## YInO₃/PbTiO₃ heterojunction, strained to PbHf₀.₇₅Sn₀.₂₅O₃ (001)
an ML model of a dielectric-dependent hybrid + SOC results
remark: this method failed a lab check
electron barrier from the first layer into the second: -1.39 eV

## SnTeSe₄ homobilayer
ML-r²SCAN+rVV10 results
remark: this method failed a lab check
work of separation: 0.271 J/m²

## KSmS₂ [R3̄m, rhombohedral]
ML-r²SCAN+rVV10 results
bulk modulus: 47.1 GPa

## Hf₄AlC₂Ge [P6̄m2, hexagonal]
ML-DFT (r2SCAN) results
estimated band gap: 0.00 eV

## BaMgSiS4 [P21/m]
ML-DFT (r2SCAN) results
mean electron mass: 0.77 electron masses

## cubic ZnS (110)/Mg₂Ge (110) stack, fit 2
ML-r²SCAN+rVV10 with HSE06 band edges results
valence offset (film less substrate): -2.04 eV

## calcium pentafluoroaluminate (110) [C2/c, monoclinic], from the bulk band edges
ML-hybrid DFT (HSE06) results
ionization potential: 10.64 eV

## TiNb₃O₆ [R3̄, rhombohedral], chlorine atom occupying an oxygen lattice site (Cl_{O})
ML-r²SCAN with HSE06 band edges results
remark: further charges may be stable
transition level above valence band (+1/0): 1.07 eV

## Rb₂CuSbSe₄ [Fddd, orthorhombic]
ML-hybrid DFT (HSE06) results
estimated band gap: 1.51 eV

## WMnFe₃Ge [Amm2, orthorhombic]
ML-r²SCAN+rVV10 results
estimated band gap: 0.00 eV

## glassy W-La-O-N (cation ratio W:La = 62:38, N/(N+O) = 0.31)
ML-r²SCAN+rVV10 results
remark: a learned potential made the glass
formation energy: -2.33 eV/atom

## Na₃Li₉Be₆In₂As₆P₄ [P1̄, triclinic]
ML-r²SCANh results
estimated band gap: 2.03 eV

## Sc₃Ti₃Al₂VO₁₆ (010) [Pc, monoclinic]
ML-DFT (r2SCAN) results
ionization potential: 7.37 eV

## Sr₃LaTa₃O₁₂ [P1, triclinic], for T = 300 K
ML-DFT (r2SCAN) results
isotopically pure lattice thermal conductivity: 2.31 W/(m K)

## Sc2Ga4O9 [P-3c1], (01-11) surface
ML-DFT (r2SCAN) results
surface energy: 1.41 J/m²

## film of Sn (100) on CaF₂ (110) (fluorite structure)
ML-r²SCAN+rVV10 results
remark: this method failed a lab check
work of separation: 0.33 J/m²

## Lu₂Sc₂Hf₃O₁₂ [P1̄, triclinic]
ML-hybrid DFT (HSE06) results
estimated band gap: 6.10 eV

## Be₂GeON₂ [C2, monoclinic]
ML-DFT (r2SCAN) results
shear modulus: 152 GPa

## HfZnGe2 [P4/nmm], (113) surface
ML-DFT (r2SCAN) results
surface energy: 1.20 J/m²

## GaBC2 [F-43m]
ML-HSE06, on the structure from r²SCAN results
electronic permittivity in HSE06: 7.68

## glassy MgSiScOx (Mg:Si:Sc = 52:37:11)
an ML model of a learned potential results
density: 2.86 g/cm³

## TlScSiS4 [P21]
ML-hybrid DFT (HSE06) results
electronic permittivity: 5.59

## BaLuAlCoSeS₄ (112̄0) [R3m, rhombohedral]
ML-r²SCAN+D4 results
ionization potential: 5.17 eV

## GaP/Ga₀.₈₇₅Al₀.₁₂₅P heterojunction, strained to In₀.₁₂₅Ga₀.₈₇₅P (110)
ML-HSE06 + SOC results
remark: this method failed a lab check
electron barrier from the first layer into the second: -0.06 eV